| Compound | Space group | System | Theory | Result |
|---|---|---|---|---|
| magnesium calcium oxide (Mg$_{3}$CaO$_{4}$) | P$\bar{4}$3m, #215 | O interstitial migration, path: the easiest | ML-r²SCAN+rVV10 on a learned potential's paths | migration barrier 1.0 eV |
| alpha-Ta | - | dilute Ga solute | ML-DFT (r2SCAN) | heat of solution from its element -0.4 eV |